single-layer MoSi₂N₄/IrO₂(110) | ML-r²SCAN+rVV10 with HSE06 band edges (remark: this method failed a lab check) | n-SBH: 1.63 eV
monolayer WS2 on Cu(100) | ML-r²SCAN+rVV10 with HSE06 band edges (remark: this method failed a lab check) | n-SBH: 0.64 eV
single-layer HfSe₂/Ir(100) | ML-r²SCAN+rVV10 with HSE06 band edges (remark: this method failed a lab check) | n-SBH: 0.46 eV
single-layer PtS₂/NiTe₂ | ML-r²SCAN+rVV10 with HSE06 band edges (remark: this method failed a lab check) | n-SBH: 0.68 eV
single-layer ZrS₂/Rh(110) | ML-r²SCAN+rVV10 with HSE06 band edges (remark: this method failed a lab check) | n-SBH: 0.65 eV
single-layer GeSe/Cu(111) | ML-r²SCAN+rVV10 with HSE06 band edges (remark: this method failed a lab check) | n-SBH: 0.93 eV
single-layer phosphorene/Cu(100) | ML-r²SCAN+rVV10 with HSE06 band edges (remark: this method failed a lab check) | n-SBH: 0.42 eV
single-layer GaS/Ag(111) | ML-r²SCAN+rVV10 with HSE06 band edges (remark: this method failed a lab check) | n-SBH: 0.46 eV